Predictions of a model fitted to DFT for real and hypothetical materials

Task: estimate the ML-r²SCAN result for an amorphous SiO2/HfO2 gate stack with 75% Ge–25% Eu oxide dipole layer (remark: a learned potential made the glass; this method failed a lab check; the HfO2 is largely crystalline).
Answer: ΔVt -0.176 V

Task: estimate the ML-r²SCAN result for niobium diboride/indium arsenide (001).
Answer: specific interfacial energy 1.38 J m⁻²

Q: What does ML-r2SCAN+rVV10 with HSE06 band edges give for PbFCl-type calcium hydride bromide (001) with a cubic actinium dihydride (110) overlayer (remark: this method failed a lab check)?
A: The Schottky barrier Φn is 0.13 eV.

Q: What does ML-r²SCAN give for trigonal Hg2 Nb1 Ru2 Ti1 (space group P-3m1)?
A: The modulus of rigidity (G) is 35.3 GPa.

Q: What does ML-r2SCAN with HSE06's shift give for a-Si-Mg-B-O-N (cation ratio Si:Mg:B = 45:30:25, N/(N+O) = 0.44) (remark: a learned potential made the glass; this method failed a lab check)?
A: The predicted Tauc optical gap is 5.17 eV.

Task: estimate the ML-r²SCAN result for hexagonal O14 Pd1 Pt3 Sc2 Y2 (space group P6_3mc).
Answer: E_form -2.11 eV/atom

Task: estimate the ML-r2SCAN+rVV10 result for a-Zn-In-Sn-O (cation ratio Zn:In:Sn = 61:31:8) (remark: a learned potential made the glass).
Answer: density ρ 6.20 g/cm^3

Task: estimate the ML-r²SCAN result for monoclinic As36 H1 Li24 (space group C2/m).
Answer: predicted energy band gap 0.00 eV

Q: What does ML-r2SCAN+rVV10 give for graphite-type carbon(0001) with an osmium(0001) overlayer (remark: this method failed a lab check)?
A: The W_sep is 0.62 J m⁻².

Q: What does ML-r2SCAN+U give for triclinic CrHP2O7·7H2O (space group P-1)?
A: The effective mass of holes is 23.7 m0.

Task: estimate the ML-r²SCAN result for monoclinic Mo24 N13 (space group Pm).
Answer: B0 331 GPa

Q: What does an ML model of a learned potential give for amorphous Si7Ge13Te73N7?
A: The density ρ is 5.12 g/cm^3.

Task: estimate the ML-r2SCAN, quasi-harmonic to first order result for Ni4AsSi3 (space group R3).
Answer: r2SCAN-calculated average linear thermal expansivity at T = 300 K 12.9 ppm/K

Task: estimate the ML-HSE result for NdCo3(BO3)4 (space group R32) (remark: 4f levels left out).
Answer: predicted energy band gap 3.70 eV

Task: estimate the ML-HSE result for orthorhombic Br2 Cu2 P7 S6 Sb1 (space group Amm2).
Answer: predicted energy band gap 2.48 eV

Task: estimate the ML-r²SCAN result for a (110) slab of monoclinic Al1 B1 O3 (space group C2/c).
Answer: ionization potential 7.61 eV

Q: What does ML-r2SCAN+rVV10 give for a-Al-La-Ta-Zr-O-N (cation ratio Al:La:Ta:Zr = 39:38:16:7, N/(N+O) = 0.22) (remark: a learned potential made the glass)?
A: The density ρ is 5.73 g/cm^3.

Q: What does ML-r²SCAN give for orthorhombic Rh2 S4 Sr1 (space group Pnma)?
A: The effective mass of holes is 2.15 m0.

Task: estimate the ML-r²SCAN result for monoclinic Ca2 Cu5 Nb12 Pd2 Si5 (space group C2).
Answer: predicted energy band gap 0.00 eV

Q: What does ML-r2SCAN+rVV10 give for Sr2Bi2Se8O27 (space group Pm)?
A: The effective mass of holes is 7.9 m0.

Q: What does an ML model of a dielectric-dependent hybrid + spin-orbit coupling give for the Ba0.5Ca0.5Sn0.75Ti0.25O3/K0.5Ag0.5NbO3 heterojunction on a (001) LaScO3 substrate (remark: this method failed a lab check)?
A: The valence band offset of the first layer with respect to the second layer is -0.76 eV.

Task: estimate the ML-r2SCAN+rVV10 result for monoclinic As2 S1 (space group Pm).
Answer: effective mass of electrons 0.41 m0

Task: estimate the ML-r2SCAN+rVV10 result for Sc3Te4 (space group P63/m).
Answer: modulus of rigidity (G) 25.5 GPa

Q: What does ML-r²SCAN give for La2ZnSb4Ge2 (space group I-4m2)?
A: The modulus of rigidity (G) is 30.7 GPa.

Q: What does ML-r2SCAN+rVV10 give for the (01-15) surface of NaCr2Te4 (space group R-3m)?
A: The E_surf is 0.47 J m⁻².

Q: What does ML-r²SCAN give for Sr2ZnIrO6 (space group P-1) (remark: without LO-TO splitting)?
A: The top zone-centre optical mode is 759 cm⁻¹.

Q: What does ML-r²SCAN give for TiNi on CdTe(001)?
A: The specific interfacial energy is 0.50 J m⁻².

Q: What does ML-RPBE give for a (201) slab of monoclinic Mn2 O6 Te1 (space group C2/m)?
A: The Ead of H using RPBE is -1.30 eV.

Task: estimate the ML-r2SCAN+rVV10 with HSE06 band edges result for Al2SiO5(101) with a tin(100) overlayer.
Answer: Schottky barrier Φn 2.74 eV

Task: estimate the ML-r2SCAN+rVV10 with HSE06 band edges result for the indium(101)–1L tungsten disulfide interface (remark: this method failed a lab check).
Answer: Schottky barrier Φn 0.35 eV

Q: What does ML-r2SCAN+rVV10 give for the scandium(0001)–1L hafnium diselenide interface?
A: The rigid work of separation is 2.12 J m⁻².

Task: estimate the ML-r²SCAN result for orthorhombic Ba1 Ni1 Pu1 S3 (space group Cmcm).
Answer: plasma energy ħω_p 0.85 eV